Provenance: each value below was estimated by a machine-learned model emulating the named method, and none was calculated or measured. Some random noise has been added.

The estimated HSE06 prediction for the binding energy E_b (neutral pair from neutral constituents, energy cost of separating the pair) of a missing oxygen atom paired with a phosphorus substitutional on tin in rutile SnO2 is about 0.31 eV.
The estimated HSE06 result for the E_bind (neutral defects, positive if bound) of a complex of an In vacancy and Al in an interstitial position (V_In–Al_i) in IGZO (InGaZnO4) (P2/m, an ordered alloy) is 8.6 eV.
The binding energy (positive if they attract) (between neutral defects) for the complex formed by a Pd substitutional on Ti and interstitial Al in rutile TiO2, according to estimated HSE06, is 3.2 eV.
Our estimated HSE06 estimate of the binding energy (positive if they attract) (between neutral defects) for the P_O–Na_i pair in rutile tin dioxide is 1.58 eV.
Estimated HSE06 predicts the binding energy (positive if they attract) (between neutral defects) for the chlorine–hafnium complex (Clᵢ–Hfᵢ) in θ-aluminum(III) oxide (C2/m) to be 5.8 eV.
Density functional theory with estimated HSE06 puts the binding energy (energy released on pairing) for neutral defects for Al on B's site next to interstitial Ni in h-BN (P63/mmc) at 1.8 eV.
The predicted association energy (neutral pair from neutral constituents, positive means attraction) for the O-Ta pair (O_i–Ta_i) in hexagonal La2O3 (P-3m1, no. 164), using estimated HSE06, is 4.5 eV.
Estimated HSE06 predicts the binding energy (positive if they attract) (between neutral defects) for Al on Si's site next to Ca on N's site in Si2N2O (Cmc21) to be 2.4 eV.
According to estimated HSE06, the pairing energy (neutral pair from neutral constituents, isolated defects minus complex) for the complex formed by the Hf interstitial and a substitutional Ca impurity at the B site in cubic BAs equals 3.02 eV.
Estimated HSE06 | a Mn–Bi defect pair (Mn_{i}–Bi_{In}) in InP | binding energy (positive if they attract) (between neutral defects) | about 0.70 eV
Question: For P on As's site next to interstitial Ta in cubic BAs (F-43m), what is the Eb (positive means attraction) for neutral pair from neutral constituents in estimated HSE06? Answer: 1.1 eV.
